Surrogate-model predictions

At the estimated r2SCAN+rVV10 level, Cu2O(110) covered by BaZrO3(100) shows a work of separation (WoS) of 1.7 J/m2.

At the estimated r2SCAN+rVV10 level, tetragonal MoO2(100) covered by Mo3Ga(110) shows a work of separation (WoS) of 2.8 J/m2.

According to estimated r2SCAN+rVV10, ErAuSn(110) covered by Pd20Te7(11-20) (remark: this method failed a lab check: work of separation) has a work of separation (WoS) of 2.5 J/m2.

At the estimated r2SCAN+rVV10 level, Fm-3m ThO2(111) on P63/mmc WS2(0001) shows a work of separation (WoS) of 0.5 J/m2.

At the estimated r2SCAN+rVV10 level, Au(001)/tetragonal zirconia-type ZrO2(001) (remark: this method failed a lab check: a work of adhesion's change between two substrates) shows an interfacial cleavage energy of 0.6 J/m2.

According to estimated r2SCAN+rVV10, PtSb(10-10) covered by SrAg5(11-21) has a work of separation (WoS) of 1.5 J/m2.

At the estimated r2SCAN+rVV10 level, R32 Ni3S2(21-31) on Pm-3m YAg(110) shows a work of separation (WoS) of 2.4 J/m2.

According to estimated r2SCAN+rVV10, Lu2Ti2O7(100) covered by RbBr(100) has a work of separation (WoS) of 0.7 J/m2.